Predictions of a model fitted to DFT for materials that may not exist (not simulated directly):

Within ML-r²SCAN+rVV10, InGaSbP [P3m1] is found to have a modulus of rigidity (G) of 33.1 GPa.